Estimates for ideal, clean interfaces

According to ML-predicted r2SCAN+rVV10, the tetragonal Na2HgO2(001)/tetragonal Cu2HgGeS4(001) interface has a work of separation W_sep of 0.42 J/m².
At the ML-predicted r2SCAN+rVV10 level, Fd-3m TiW(100) [bcc (100)] on F-43m Li2AgSb(110) (remark: this method failed a lab check: work of separation) shows a work of separation W_sep of 2.05 J/m².